Machine-learning estimates, not calculations

Within ML-predicted HSE, Ta_Hf–Kᵢ in m-hafnium(IV) oxide (remark: shallow levels aren't counted) is found to have a (0/1+) level relative to the valence band maximum of 4.81 eV.